# Learned estimates of DFT results for possibly hypothetical materials (not first-principles results)

With ML-r2SCAN+rVV10, we obtain for Ir(111) on SrMoO4(112) (scheelite structure) (remark: this method failed a lab check) a work of separation W_sep of 0.81 J/m².
Calculations on Ta10TeO3F4 [P-3m1] with ML-r2SCAN+rVV10 yield a shear modulus of 42.7 GPa.